## Cs3Gd2Br9 [P6_3/mmc, No. 194]
ML-r²SCAN+rVV10 shifted to the HSE06 gap results
nc(589 nm): 1.80

## CaRhNiO6 [R3m]
ML-r²SCAN shifted to the HSE06 gap results
nc(589 nm): 2.52

## Y2Be2ZrO7 [C2/c, No. 15]
ML-r²SCAN shifted to the HSE06 gap results
nc(589 nm): 1.94

## ordered BiSbS1.5Se1.5 [R3m, No. 160]
ML-r²SCAN+rVV10 shifted to the HSE06 gap results
nc(589 nm): 4.88

## Al3O3(PO4) [R3m, No. 160]
ML-r²SCAN shifted to the HSE06 gap results
nc(589 nm): 1.63

## BaFe2GeSe6 [P-1, No. 2]
ML-r²SCAN shifted to the HSE06 gap results
nc(589 nm): 3.38

## Rb3La3ZrSe8 [R-3m, No. 166]
ML-r²SCAN+rVV10 shifted to the HSE06 gap results
nc(589 nm): 2.29

## RbLi(NH2)2 [Pnma]
ML-r²SCAN+rVV10 shifted to the HSE06 gap results
nc(589 nm): 1.66